{"formula": "Ti5CIr4", "sg": "R-3m", "xc": "ML-r2SCAN meta-GGA", "imaginary part of the dielectric constant due to interband transitions at 1.5 eV": 23}
{"formula": "Pt5MoCu6InZn4", "sg": "F-43m", "xc": "ML-r2SCAN meta-GGA", "imaginary part of the dielectric constant due to interband transitions at 1.5 eV": 32}
{"formula": "PbInCd3Se2", "sg": "R-3m", "xc": "ML-r2SCAN meta-GGA", "imaginary part of the dielectric constant due to interband transitions at 1.5 eV": 16}
{"formula": "Y2PdPt3Si4", "sg": "P-4m2", "xc": "ML-r2SCAN meta-GGA", "imaginary part of the dielectric constant due to interband transitions at 1.5 eV": 17}
{"formula": "Au5TiMg2B2", "sg": "P4/mbm", "xc": "ML-r2SCAN meta-GGA", "imaginary part of the dielectric constant due to interband transitions at 1.5 eV": 22}
{"formula": "Pd4In6Zr2La", "sg": "P2/c", "xc": "ML-r2SCAN meta-GGA", "imaginary part of the dielectric constant due to interband transitions at 1.5 eV": 28}
{"formula": "Ca5NiSe8", "sg": "F-43m", "xc": "ML-r2SCAN meta-GGA", "imaginary part of the dielectric constant due to interband transitions at 1.5 eV": 3.1}
{"formula": "Sc6PTe3Se2", "sg": "C2/m", "xc": "ML-r2SCAN+rVV10", "imaginary part of the dielectric constant due to interband transitions at 1.5 eV": 9}